Please note that all values here are machine-learned estimates of the indicated method's results, not actual calculations or measurements. Some random noise has been added.

The total cluster binding energy obtained with estimated DFT-HSE06 for a dopant-vacancy complex of composition MgPV in diamond cubic Si (Fd-3m) (remark: all defects neutral) is 4.54 eV.
Applied to the defect in diamond-cubic Ge (No. 227) made by adding an extra vanadium atom between lattice sites to a vacancy with two P on neighbouring lattice sites, estimated DFT-HSE06 gives the attachment energy (one extra neutral interstitial joining a neutral cluster, positive if bound) as about 3.9 eV.
With estimated DFT-HSE06, the interstitial detachment energy (cost of moving the added interstitial far from the cluster, all species neutral) for a complex of one vacancy and one Bi on adjoining lattice sites in diamond cubic Si with one Ta atom in an interstitial position attached is 2.96 eV.
Applied to interstitial Ni next to interstitial S in diamond cubic Si (Fd-3m), estimated DFT-HSE06 gives the binding energy E_b (energy cost of separating the pair) for neutral pair from neutral constituents as about 0.9 eV.
For the pairing energy (energy cost of separating the pair) for neutral pair from neutral constituents of a N–Ru defect pair (N(Si)–Ru(Si)) in diamond cubic Si, estimated DFT-HSE06 yields 1.96 eV.
